Rough figures, taken from calculations and perturbed at random.

For the hydrogen interstitial at the interface between In₀.₅Al₀.₅As and the In₀.₅Ga₀.₅As(001) substrate (impurity sheet density 1.44×10¹⁴ cm⁻²), the segregation energy (from the interior of In0.5Al0.5As) expected from approximate hybrid DFT (HSE06) is -0.22 eV.
With exchange and correlation described by approximate DFT (r2SCAN), the top of the highest hop in which the guest moves for migration of the In(Ta)–V(Ta) pair in rock-salt tantalum carbide is 1.7 eV.
[approximate DFT (r2SCAN)] The lowest energy found relative to the nearest pair (charge 0, 3.56 Å apart) for Mg on C's site next to S on C's site in C (Fd-3m) is about 3.7 eV.
Within the approximate r²SCAN+rVV10 with HSE06 band edges approximation, the conduction offset (film less substrate) for Fddd RuAl2(001) on P-3m1 BaMg2Sb2(0001) takes the value about 0.4 eV.
The short answer is that the approximate DFT (r2SCAN) binding energy (positive if they attract) (B_Si(-1) + O_i(0) → B_Si–O_i(-1)) for B on Si's site next to interstitial O in β-Si3N4 (P63/m) (remark: B_Si–O_i can rearrange into a lower defect) is 0.72 eV.
Entry for the (C(O)–C(O)) defect complex in baddeleyite-type hafnium oxide (remark: a level of C_O–C_O may be missing): approximate DFT (r2SCAN) transition level above valence band (0/-1) = 3.41 eV.
Entry for the (Zn(Si)–Se(Si)) defect complex in Si (silicon): approximate hybrid DFT (HSE06) binding energy (positive if they attract) (Se_Si(+2) + Zn_Si(-1) → Se_Si–Zn_Si(+1)) = about 1.76 eV.
The table lists the approximate hybrid DFT (HSE06) transition level above valence band (-1/-2) for the (In(Ga)–C(O)) defect complex in β-gallium oxide (C2/m) as 3.89 eV.
Note on PtTeSe/WSi₂N₄ bilayer (remark: this method failed a lab check: barrier for holes): hole barrier from the lower sheet into the upper with approximate r²SCAN+rVV10 with HSE06 band edges is 0.10 eV.
For the (Si(Hf)–Si(Hf)) defect complex in m-hafnium oxide, the metastable transition level above valence band (-2/-3) expected from approximate hybrid DFT (HSE06) is about 5.69 eV.
Approximate DFT (r2SCAN) transition level above valence band (+1/0) for the (V(O)–Zr(Hf)) defect complex in ferroelectric orthorhombic hafnium oxide: 2.60 eV.
As for H as an interstitial at the interface of In0.25Ga0.75As on GaAs(001) (1.56×10¹⁴ per cm²), the segregation energy (from the interior of In0.25Ga0.75As) with approximate DFT (r2SCAN) comes out at about 0.05 eV.
The approximate hybrid DFT (HSE06) metastable transition level below conduction band (0/-1) for Sr on Hf's site next to Sr on Hf's site in monoclinic HfO2 (P21/c) (remark: the host may rearrange around Sr_Hf–Sr_Hf(0)) is about 4.1 eV.
Result for the (Hᵢ–V(Si)) defect complex in Si (silicon), approximate hybrid DFT (HSE06) level, binding energy (positive if they attract) (between neutral defects): 2.89 eV.
Approximate HSE06 + spin-orbit coupling puts the electron barrier from the first layer into the second for Si0.125Ge0.875/Si0.875Ge0.125 on Si(001) at -0.40 eV.
Modelling the KPrTe₂(101̄4)/InGaAs₂(112) [zincblende (110)] heterojunction (remark: 4f levels left out) with approximate r²SCAN+rVV10 with HSE06 band edges, one finds that the valence offset (film less substrate) is about -0.93 eV.
